Learned estimates of DFT results for real and hypothetical materials (not simulated directly):

Crystal; Space group; Method; Conduction-band spin-splitting coefficient α [eV Å]
KZr3TlTe5S8; I213; ML-r2SCAN + SOC; 0.1467